Machine-learning estimates, not calculations

formula & functional & remark & work of separation [J/m²] \\
\hline
P63/mmc Ta2AlC(0001) on P63/mmc Tb(10-10) & ML-estimated r2SCAN+rVV10 & - & 3.36 \\
Pm-3m SrTl(110) on Pmn21 TaIrTe4(001) & ML-estimated r2SCAN+rVV10 & - & 0.86 \\
Ti3AlN(111) covered by Cu3Au(110) & ML-estimated r2SCAN+rVV10 & - & 3.55 \\
Pm-3m RuAl(111) on Fm-3m NaBr(100) & ML-estimated r2SCAN+rVV10 & this method failed a lab check: work of separation & 0.73 \\
Nb(110) on Li3PO4(110) (lithiophosphate structure) & ML-estimated r2SCAN+rVV10 & this method failed a lab check: a work of adhesion's change between two substrates & 0.72 \\
AlB2(0001) covered by TmTl(110) & ML-estimated r2SCAN+rVV10 & - & 2.79 \\
ErMg(111) covered by TbHg(111) & ML-estimated r2SCAN+rVV10 & - & 3.05 \\
VTc(110) covered by Fe3Si(100) & ML-estimated r2SCAN+rVV10 & - & 4.68 \\
Bi2Ir2O7(100) covered by Hf3Te2(001) & ML-estimated r2SCAN+rVV10 & - & 0.55 \\
Nd2O3(0001) covered by YOF(0001) & ML-estimated r2SCAN+rVV10 & - & 1.43 \\
ZnV2O6(10-1) covered by YGe(111) & ML-estimated r2SCAN+rVV10 & this method failed a lab check: work of separation & 1.8 \\
Pd4S(100) covered by LaCuO3(01-12) & ML-estimated r2SCAN+rVV10 & - & 2.45 \\
Nb5Ge3(110) covered by Ir3Ge7(110) & ML-estimated r2SCAN+rVV10 & - & 3.59 \\
Au(111) covered by PrCd(100) & ML-estimated r2SCAN+rVV10 & - & 2.99 \\
cubic CsPbBr3(110) covered by CaCN2(11-20) & ML-estimated r2SCAN+rVV10 & - & 0.37 \\
NiB(010) covered by WN(10-12) & ML-estimated r2SCAN+rVV10 & - & 4.27 \\